# Estimates from a network trained on simulations for known or invented materials (not calculations)

| formula | symmetry | system | method | isochoric heat capacity [MJ/(m³ K)] |
|---|---|---|---|---|
| CsCuSe4 | P212121 | at 300 K | ML-r2SCAN+rVV10 | 1.40 |
| CsKS | P4/nmm | evaluated at temperature T = 300 K | ML-r2SCAN+rVV10 | 1.12 |
| IrSbSe | P213 | at 300 K | ML-r2SCAN meta-GGA | 1.95 |
| CuGaHfSe3 | Cmcm | evaluated at temperature T = 300 K | ML-r2SCAN meta-GGA | 1.78 |
| Sr2CdP2 | Cmc21 | evaluated at temperature T = 300 K | ML-r2SCAN meta-GGA | 1.45 |
| NdVO4 | Cmce | evaluated at temperature T = 300 K | ML-r2SCAN meta-GGA | 2.10 |
| CaZrF6 | P21/c | evaluated at temperature T = 300 K | ML-r2SCAN meta-GGA | 2.14 |
| Mg8TeSe7 | F-43m | evaluated at temperature T = 300 K | ML-r2SCAN meta-GGA | 1.40 |
| Ba2PrGaSe5 | Cmc21 | evaluated at temperature T = 300 K | ML-r2SCAN+rVV10 | 1.34 |
| Bi2MgO6 | P-31m | evaluated at temperature T = 300 K | ML-r2SCAN meta-GGA | 2.57 |
| Ba2HgTe3 | Pnma | evaluated at temperature T = 300 K | ML-r2SCAN+rVV10 | 1.10 |
| KGaSiS4 | I-4 | evaluated at temperature T = 300 K | ML-r2SCAN+rVV10 | 1.43 |
| CuGaSiTe4 | I-4 | at 300 K | ML-r2SCAN meta-GGA | 1.34 |
| SrVF6 | P-1 | at 300 K | ML-r2SCAN meta-GGA | 2.71 |
| ZnCa3F8 | Pm-3m | evaluated at temperature T = 300 K | ML-r2SCAN meta-GGA | 2.84 |
| Rh3ScO6 | R-3 | at 300 K | ML-r2SCAN meta-GGA | 2.79 |
| Ba2MgSO6 | Fm-3m | at 300 K | ML-r2SCAN meta-GGA | 2.57 |
| SmTiO3 | Pnma | at 300 K | ML-r2SCAN+U | 2.76 |
| Bi3InS6 | R3m | evaluated at temperature T = 300 K | ML-r2SCAN+rVV10 | 1.55 |
| Na2Al2Si3O10 | Pban | evaluated at temperature T = 300 K | ML-r2SCAN meta-GGA | 2.06 |
| MgSiO3 | P-1 | evaluated at temperature T = 300 K | ML-r2SCAN meta-GGA | 2.43 |
| Cu2ZnSiS4 | I-42m | evaluated at temperature T = 300 K | ML-r2SCAN meta-GGA | 2.03 |
| BaCo2Sn2S7 | C2/m | evaluated at temperature T = 300 K | ML-r2SCAN+U | 1.69 |
| SrBPO | P63mc | at 300 K | ML-r2SCAN meta-GGA | 1.84 |
| CsAgS4 | P212121 | at 300 K | ML-r2SCAN+rVV10 | 1.40 |
| Cd2Ge3O8 | C2/m | evaluated at temperature T = 300 K | ML-r2SCAN meta-GGA | 2.67 |
| LiInAs2O7 | P21 | at 300 K | ML-r2SCAN meta-GGA | 2.25 |
| Ca2SnSe4 | P-42m | evaluated at temperature T = 300 K | ML-r2SCAN+rVV10 | 1.29 |
| BaNaAl9O15 | R3c | evaluated at temperature T = 300 K | ML-r2SCAN meta-GGA | 2.68 |
| Ag2CaGeTe4 | I-42m | evaluated at temperature T = 300 K | ML-r2SCAN+rVV10 | 1.20 |
| Ba3Ta2TeS9 | P63/mmc | evaluated at temperature T = 300 K | ML-r2SCAN+U | 1.50 |
| Sr2CdS3 | Pnma | at 300 K | ML-r2SCAN meta-GGA | 1.55 |